Approximate values from a learned model for materials that may not exist (not first-principles results)

formula  method  remark  electron barrier [eV]
tantalum tetratelluride (110) on a barium sulfide (100) substrate  ML-r2SCAN+rVV10 with HSE06 band edges  this method failed a lab check  1.79
P-6m2 ZrTe(10-10) on F-43m InP(100)  ML-r2SCAN+rVV10 with HSE06 band edges  this method failed a lab check  0.77
Ti2AlN(0001) on a lutetium titanate (110) substrate  ML-r2SCAN+rVV10 with HSE06 band edges  this method failed a lab check  0.49
I4/mcm Ir3Si(101) on C2/m MgV2O6(001), fit 2  ML-r2SCAN+rVV10 with HSE06 band edges  this method failed a lab check  0.86